crystal	symmetry	theory	predicted band gap [eV]
W2CuGa2Mg	I4mm	ML-DFT-r2SCAN	0.00